Surrogate-model predictions

ML-hybrid DFT (HSE06) gives Sr replacing B next to C replacing As (SrB–CAs) in cubic BAs a binding energy (positive if they attract) (Fermi level at mid-gap) of 1.07 eV.

surrogate hybrid DFT (HSE06) predicts that a nitrogen-on-boron antisite defect paired with a zinc-for-boron substitution in h-BN (remark: shallow levels aren't counted) has a transition level above valence band (+1/0) of 1.55 eV.

ML-estimated hybrid DFT (HSE06) gives La on Zr's site next to P on Zr's site in HfZrO4 [Pc] (an ordered alloy) (remark: shallow levels aren't counted) a transition level above valence band (+1/0) of 0.83 eV.

surrogate hybrid DFT (HSE06) predicts that migration of the Br interstitial in Ge (-1 charge state) has a migration barrier of 1.24 eV.

surrogate DFT (r2SCAN) gives migration of the S interstitial in ZnSe (neutral) a migration barrier of 0.65 eV.

ML-predicted hybrid DFT (HSE06) predicts that Mg on Zr's site next to a vacancy of Zr in monoclinic ZrO2 [P21/c] has a binding energy (positive if they attract) (Mg_Zr(0) + v_Zr(0) → Mg_Zr–v_Zr(0)) of 1.14 eV.

ML-hybrid DFT (HSE06) predicts that Sc replacing Al next to Hf replacing Al (ScAl–HfAl) in sapphire (Al2O3) has a binding energy (positive if they attract) (between neutral defects) of 0.59 eV.

ML-hybrid DFT (HSE06) predicts that Mg replacing C next to Al replacing Si (MgC–AlSi) in 4H-SiC (remark: shallow levels aren't counted) has a transition level above valence band (0/-1) of 1.57 eV.

ML-estimated hybrid DFT (HSE06) gives Y on Ga's site next to interstitial Cl in wurtzite GaN [P63mc] a binding energy (positive if they attract) (Fermi level at the valence band's top) of 0.37 eV.

ML-estimated hybrid DFT (HSE06) predicts that W replacing Hf next to Nb replacing Hf (WHf–NbHf) in monoclinic HfO2 [#14] (remark: shallow levels aren't counted) has a transition level above valence band (+2/+1) of 3.3 eV.

surrogate hybrid DFT (HSE06) predicts that Na at an interstitial site next to a Si vacancy defect (Na_i–Vac_Si) in sinoite (Si2N2O) (remark: shallow levels aren't counted) has a transition level above valence band (-1/-2) of 2.84 eV.

surrogate hybrid DFT (HSE06) predicts that vanadium at an interstitial site next to Co at an interstitial site in Si (remark: shallow levels aren't counted) has a transition level above valence band (+2/+1) of 0.45 eV.

surrogate hybrid DFT (HSE06) predicts that Cu on C's site next to Mg on C's site in C [Fd-3m] has a binding energy (positive if they attract) (Cu_C(0) + Mg_C(-1) → Cu_C–Mg_C(-1)) of 6.15 eV.

surrogate hybrid DFT (HSE06) predicts that a Ga vacancy defect next to Cd replacing Ga (VGa–CdGa) in beta-Ga2O3 [#12] has a binding energy (positive if they attract) (Fermi level at the host's own trapped hole's level) of 0.93 eV.

estimated hybrid DFT (HSE06) predicts that Sn on Zn's site next to interstitial Li in InGaZnO4 [P2/m] (an ordered alloy) (remark: shallow levels aren't counted) has a transition level above valence band (+3/+1) of 2.69 eV.

ML-hybrid DFT (HSE06) predicts that O on F's site next to interstitial N in CaF2 [Fm-3m] has a binding energy (positive if they attract) (O_F(0) + N_i(+1) → O_F–N_i(+1)) of 1.45 eV.